| compound | theory | remark | interlayer separation energy [J m-2] |
|---|---|---|---|
| bilayer ZrS5 | ML-r2SCAN+rVV10 | this method failed a lab check | 0.272 |
| bilayer Ta3SiS6 | ML-r2SCAN+rVV10 | this method failed a lab check | 0.370 |